# Values estimated by a neural network for possibly hypothetical materials (not simulated directly)

With ML-r²SCAN+rVV10, we obtain for monoclinic GaBr3 [C2/m] (300 K) a monoisotopic lattice thermal conductivity of 0.70 W m-1 K-1.

With ML-GW (G0W0 from r²SCAN), we obtain for orthorhombic CsBrF6 [Pbca] an estimated energy gap of 7.91 eV.

Calculations on monoclinic PtPdGa4O10 [P2_1/c] with ML-DFT (r2SCAN) yield an effective mass of electrons of 2.02 mₑ.

Calculations on AlGa on Al2O3, with 4.5 O/nm² at the interface with ML-DFT (r2SCAN) (remark: a learned potential made the glass) yield a rigid work of separation of 2.72 J/m2.

With ML-DFT (r2SCAN), we obtain for Mn5PtCo4 [P4/mmm] a compression modulus of 176 GPa.

Calculations on CrB2 [P63/mmc] with ML-r²SCAN+rVV10 yield a compression modulus of 301 GPa.

With ML-HSE06 with spin–orbit coupling, we obtain for the GaPSb (50% Sb)/GaAsSb (6.25% Sb) heterojunction on a (001) In0.125Al0.875P substrate (remark: this method failed a lab check) a valence band lineup (first layer measured from the second layer) of 0.32 eV.

Calculations on tetragonal AlLaCaO4 [I4mm] with ML-r²SCAN+rVV10 yield a hole effective mass of 1.62 mₑ.

With ML-DFT (r2SCAN), we obtain for a neutral Mn-site vacancy (VMn) in cubic CuMn3 [Pm-3m] (Mn-rich chemical potentials) an E_form of 1.38 eV.

With ML-DD-RSH-CAM, we obtain for a Br-site vacancy (VBr) in tetragonal AlLiBr4 [P-42c] (remark: further charges may be stable) an acceptor ionization energy (0/1-) of 5.44 eV.

With ML-RPBE, we obtain for the (031) surface of orthorhombic Pt2Os [Immm] a ΔE_N (RPBE) of -0.41 eV.

With ML-DFT (r2SCAN), we obtain for MgCoAsS6 [P-31c] a formation energy from the elements of -0.44 eV atom⁻¹.